PdAs2 on 3C-SiC(001) by ML-r²SCAN -> interfacial energy per unit area (γ_int) 1.47 J m-2
ZrPd3 on c-BN(001) by ML-r²SCAN -> interfacial energy per unit area (γ_int) 4.20 J m-2
EuSi₂/GaN(0001) interface by ML-r²SCAN -> interfacial energy per unit area (γ_int) 0.80 J m-2
Ag₃Sn/Si(111) interface, with Te segregation by ML-r²SCAN -> interfacial energy per unit area (γ_int) 0.67 J m-2
FeNi₃/InAlP₂(110) interface by ML-r²SCAN -> interfacial energy per unit area (γ_int) 1.08 J m-2
CaSi₂/BAs(110) interface by ML-r²SCAN -> interfacial energy per unit area (γ_int) -0.02 J m-2
ScSe/β-Ga₂O₃(100) interface by ML-r²SCAN -> interfacial energy per unit area (γ_int) -3.44 J m-2
CoAl on InGaP2(110) by ML-r²SCAN -> interfacial energy per unit area (γ_int) 1.28 J m-2
Bi/AlGaSb₂(001) interface by ML-r²SCAN -> interfacial energy per unit area (γ_int) 0.50 J m-2
Gd₅Si₃/GaN(000-1) interface by ML-r²SCAN -> interfacial energy per unit area (γ_int) 0.09 J m-2
RuO₂/AlSb(001) interface by ML-r²SCAN -> interfacial energy per unit area (γ_int) -4.74 J m-2
TaRh₃/AlN(10-10) interface by ML-r²SCAN -> interfacial energy per unit area (γ_int) 2.56 J m-2